Machine-learning estimates, not calculations

compound & space group & system & theory & remark & result \\
\hline
alpha-quartz SiO2 & P3221 & Sb on Si's site next to interstitial K & ML-predicted HSE06 & shallow levels aren't counted & charge-state transition level (0/-2) referenced to the VBM 7.03 eV \\
HfO2 (hafnium oxide) & Pca21 & Sn–Li complex (Sn_Hf–Li_Hf) & ML-HSE06 & shallow levels aren't counted & charge-state transition level (-1/-3) referenced to the VBM 1.74 eV \\
cubic indium oxide & - & Na–Cu complex (Na_i–Cu_i) & ML-predicted HSE06 & shallow levels aren't counted & charge-state transition level (+3/+2) referenced to the VBM 1.05 eV \\